Estimates, from a fitted model

Columns: ML-estimated work function [electron-volts]; ML-estimated bulk modulus K [GPa]; ML-estimated Debye characteristic temperature [kelvin]
LuCu6.12Pd0.08 4.1 122 310
CsFe2P2 1.6 48.5 325
Co0.01Fe0.99Si2 4.8 171 734
Pa-3 V2O 3.8 228 587
Ti2SiC 4.3 179 714
La2C 2.4 50 218
BaMnSF 3.3 56 285
ZrS1.1Se0.9 5.3 37.1 243